This document contains no calculations or measurements, only machine-learned estimates of what each named method would give. Some random noise has been added.

Density functional theory with estimated r2SCAN+rVV10 puts the separation energy per unit area (after relaxation, impurity kept on the side that minimizes the energy) for the V(110)/fluorite-type PbF2(111) interface with 8.9e14 Mg atoms per square centimetre (remark: this method failed a lab check: a work of adhesion's change between two substrates) at about 1.8 J/m2.
If estimated HSE06 is used for Ge (Fd-3m) containing an extra Ru atom between lattice sites attached to a dopant-vacancy complex of composition Ga4V, the resulting interstitial binding energy (relative to the existing neutral cluster and a distant neutral interstitial, positive if bound) is 2.72 eV.
The estimated r2SCAN+rVV10 result for the relaxed work of separation of the interface between Au(111) and fluorite-type NiSi2(110) containing B at 8.6 atoms per nm² (remark: this method has passed no lab check, and failed one on pairs that react) is 2.17 J/m2.
The estimated HSE06 prediction for the binding energy (neutral pair relative to its separate neutral parts, positive if bound) of a single In vacancy as a nearest neighbour of Ta at a site normally held by Ga in In0.5Ga0.5As, with In and Ga in alternate (001) planes (the real alloy is mostly random) is 1.2 eV.
The work of separation (relaxed separated slabs minus the joined interface, per unit area, with the impurity on its preferred side) that estimated r2SCAN+rVV10 assigns to Cr(110) deposited over 6.0e14 S atoms per square centimetre on Zr-ended SrZrO3(101) (orthorhombic perovskite structure) (remark: this method failed a lab check: a work of adhesion's change between two substrates) is 0.6 J/m2.
Evaluating the complex binding energy (sum of the two neutral formation energies minus that of the neutral pair) for the nearest-neighbour pair of interstitial Zn and Zr substituting for Si in SiGe (F-43m) with estimated HSE06 gives 2.6 eV.
In this work, the neutral-state binding energy for Ga substituting for Si next to the Ta_Si substitutional defect in silicon at the estimated HSE06 level is 1.0 eV.
